Surrogate-model predictions

Crystal	Functional	Work of separation [J/m²]
tetragonal Zr3Ge(100) on cubic iridium(100)	ML-estimated r²SCAN+rVV10	5.6
cubic tantalum nitride (100) on α-V3S(110)	ML-estimated r²SCAN+rVV10	4